| compound | symmetry | theory | hole mass (in the ab plane) [m_e] |
|---|---|---|---|
| CrO₆Sc₃ | R-3, #148 | ML-r2SCAN | 7.8 |
| Hf2FePdSb2 | I-42d | ML-r2SCAN | 1.29 |
| AlBr₆La | R3m, #160 | ML-r2SCAN | 3.7 |
| AgAmO₆Zn₂ | I4/mmm, #139 | ML-r2SCAN | 3.4 |